Machine-learning estimates, not calculations

film of PrOI(001) on BaSnO3(100) | ML-estimated r2SCAN+rVV10 | work of separation: 0.37 J/m²